Output of a DFT surrogate for known or invented materials (not simulated directly).

## Zn5Ni2Ga12 [Cmmm]
ML-r2SCAN results
spectral width of the hyperbolic regime: 0.00 eV

## BaNbF7 [Pa-3], fluorine vacancy (V_F), Δμ at the growth limit of lowest defect ΔH_f
ML-r2SCAN with HSE06 band edges results
remark: further charges may be stable
E_form at the VBM (q = 0): 0.8 eV